Surrogate-model predictions

When Fm-3m ScS(100) on P63/mmc BN(0001) is calculated with surrogate r2SCAN+rVV10 (remark: this method failed a lab check: work of separation), the work of separation (WoS) is 0.31 J m⁻².

When YZn(111) [Pm-3m]/LiGa(110) [Fd-3m] is calculated with surrogate r2SCAN+rVV10, the work of separation (WoS) is 1.93 J m⁻².

When Al3Sc(111) on top of NbN(110) is calculated with surrogate r2SCAN+rVV10 (remark: this method has passed no lab check, and failed one on pairs that react), the interfacial cleavage energy is 3.09 J m⁻².

We ran surrogate r2SCAN+rVV10 on HfSi2(010) [Cmcm]/NbB(111) [Cmcm] and found that its work of separation (WoS) is 4.48 J m⁻².

We ran surrogate r2SCAN+rVV10 on CdSe(0001)A [P63mc]/CsS(010) [Immm] and found that its work of separation (WoS) is 0.38 J m⁻².

When Ta2Ni(110) [I4/mcm]/CdS(0001)A [P63mc] is calculated with surrogate r2SCAN+rVV10 (remark: this method failed a lab check: work of separation), the work of separation (WoS) is 2.92 J m⁻².

When TiN(001) on top of LaInO3(010) is calculated with surrogate r2SCAN+rVV10 (remark: this method failed a lab check: a work of adhesion's change between two substrates), the interfacial cleavage energy is 2.54 J m⁻².

When Cu3Sn(001) [Pmmn]/SrNbO3(010) [Pnma] is calculated with surrogate r2SCAN+rVV10, the work of separation (WoS) is 1.33 J m⁻².

When ThNi2(0001) [P6/mmm]/ZrO2(100) [P42/nmc] is calculated with surrogate r2SCAN+rVV10 (remark: this method failed a lab check: work of separation), the work of separation (WoS) is 1.72 J m⁻².

When Pd2B(010) [Pnnm]/BaSe(100) [Fm-3m] is calculated with surrogate r2SCAN+rVV10 (remark: this method failed a lab check: work of separation), the work of separation (WoS) is 1.36 J m⁻².

We ran surrogate r2SCAN+rVV10 on TiN(001) on top of Si-terminated La2SiO5(010) (remark: this method failed a lab check: a work of adhesion's change between two substrates) and found that its interfacial cleavage energy is 1.09 J m⁻².

We ran surrogate r2SCAN+rVV10 on R-3c Ti2O3(0001) on C2/c Pd5B2(201) and found that its work of separation (WoS) is 2.63 J m⁻².

We ran surrogate r2SCAN+rVV10 on Ag3PS4(100) [Pmn21]/Ge2As2Te5(0001) [P-3m1] and found that its work of separation (WoS) is 0.35 J m⁻².

We ran surrogate r2SCAN+rVV10 on Sr(001) on YTaO4(−111) (M′-fergusonite structure) (remark: this method failed a lab check: a work of adhesion's change between two substrates) and found that its interfacial cleavage energy is 0.85 J m⁻².

When TmAu(111) [Pm-3m]/Ba2Nb5O9(001) [P4/mmm] is calculated with surrogate r2SCAN+rVV10, the work of separation (WoS) is 2.28 J m⁻².

When Pt(110) [Fm-3m]/CaCd2P2(10-11) [P-3m1] is calculated with surrogate r2SCAN+rVV10 (remark: this method failed a lab check: work of separation), the work of separation (WoS) is 2.95 J m⁻².